ML-r²SCAN+rVV10 gives amorphous Si91Al9 oxynitride with 45% N (remark: a learned potential made the glass) an energy of formation ΔEf of -2.02 eV per atom.

an ML model of the study of a defect (r²SCAN, against HSE06's band edges) predicts that Mg on Al's site in Y4Al4O11 (P1) (remark: further charges may be stable) has a defect formation energy at mid-gap under the most favorable growth conditions of -0.27 eV.

ML-r²SCAN with HSE06 band edges predicts that Ti2Ga3 on CdSe(0001) (remark: this method failed a lab check) has an electron barrier height of -0.48 eV.

ML-DD-RSH-CAM gives a vacancy on the H sublattice in strontium hydride (Pnma, #62) (remark: further charges may be stable) a (1-/0) acceptor level above the valence band of 4.75 eV.

ML-r²SCAN+U gives Ca2MnWO6 (R3) a predicted band-gap energy of 2.51 eV.

ML-r²SCAN+rVV10 gives CuPd(110) on Mg-ended MgB2(0001) (aluminium diboride structure) (remark: this method failed a lab check) an ideal work of separation (W_sep) of 3.45 J/m2.

ML-r²SCAN+rVV10 gives Sb₂Te(0001) [P-3m1] on Ba₂OTe(001) [P4/nmm] (remark: this method failed a lab check) a separation work of 0.32 J/m2.

ML-r²SCANh gives Ga₂LiN₄Pa (R-3m, #166) a predicted band-gap energy of 2.46 eV.

ML-r²SCAN predicts that AgCa₃Pd₂ (P4₂/n, #86) has a G-modulus of 20.3 GPa.

ML-r²SCAN with hybrid band edges gives an a-Tb₀.₉Hf₀.₁O₁.₅₅/GaP gate stack (remark: a learned potential made the glass; this method failed a lab check; 4f levels left out) a conduction band offset (Tb₀.₉Hf₀.₁O₁.₅₅ relative to GaP) of 1.14 eV.

ML-r²SCAN predicts that the (010) face of CuNaS₄Sc₂ (Cmcm, #63) has an E_vac − E_VBM of 3.55 eV.

ML-r²SCAN+rVV10 with HSE06 band edges predicts that a Pt(111) [Fm-3m] contact to B₆P(10-11) [R-3m] (remark: this method failed a lab check) has an electron barrier height of 1.81 eV.